CaIrSb2 (P4/nmm) | ML-DFT-r2SCAN | bare plasma frequency ω_pl 4.95 eV
monoclinic Ag2TiV2S6 (No. 12) | ML-r2SCAN+rVV10 | bare plasma frequency ω_pl 0.31 eV
orthorhombic Sc6PdIr5 (No. 65) | ML-DFT-r2SCAN | bare plasma frequency ω_pl 4.15 eV
tetragonal Y4ZrAs5 (No. 87) | ML-r2SCAN+rVV10, from the Fermi surface | average plasma frequency 3.38 eV
CuInTiS3 (Cmcm) | ML-DFT-r2SCAN | bare plasma frequency ω_pl 0.40 eV
Au6ZnGa2 (C2/m) | ML-DFT-r2SCAN | bare plasma frequency ω_pl 6.87 eV
orthorhombic Sc6Fe2Cu (No. 71) | ML-DFT-r2SCAN | bare plasma frequency ω_pl 1.60 eV
orthorhombic CuZr2Si6 (No. 21) | ML-DFT-r2SCAN | bare plasma frequency ω_pl 4.19 eV
tetragonal BaRhPtP2 (No. 129) | ML-DFT-r2SCAN | bare plasma frequency ω_pl 3.78 eV
tetragonal ZrBCu4 (No. 123) | ML-DFT-r2SCAN | bare plasma frequency ω_pl 4.60 eV
Ru2WSi (Cmcm) | ML-DFT-r2SCAN | bare plasma frequency ω_pl 3.49 eV
monoclinic Ti8Cu15Ir3Pd13 (No. 8) | ML-DFT-r2SCAN | bare plasma frequency ω_pl 2.64 eV
tetragonal Y3GaSbPd (No. 123) | ML-DFT-r2SCAN | bare plasma frequency ω_pl 3.42 eV
monoclinic Y2Mg3InSi6Pt5 (No. 5) | ML-DFT-r2SCAN | bare plasma frequency ω_pl 3.51 eV
CaNiAl2 (Cmcm) | ML-DFT-r2SCAN | bare plasma frequency ω_pl 4.67 eV
tetragonal La5YMg2 (No. 139) | ML-DFT-r2SCAN | bare plasma frequency ω_pl 2.89 eV
Hf5Zn3 (P4/mmm) | ML-DFT-r2SCAN | bare plasma frequency ω_pl 3.30 eV
monoclinic Ba2PdSi2 (No. 12) | ML-r2SCAN+rVV10 | bare plasma frequency ω_pl 2.42 eV
tetragonal Mo3C2 (No. 86) | ML-DFT-r2SCAN | bare plasma frequency ω_pl 3.41 eV
CaZnBi2 (Pnma) | ML-r2SCAN+rVV10 | bare plasma frequency ω_pl 1.59 eV
tetragonal Ca2Cu4ZnSn3 (No. 115) | ML-DFT-r2SCAN | bare plasma frequency ω_pl 5.42 eV
MgRh2Ni (Imm2) | ML-DFT-r2SCAN | bare plasma frequency ω_pl 4.77 eV
monoclinic ZnIn4Ga3 (No. 12) | ML-DFT-r2SCAN | bare plasma frequency ω_pl 7.86 eV
rhombohedral Ir3RhGa4 (No. 146) | ML-r2SCAN, from the Fermi surface | average plasma frequency 2.24 eV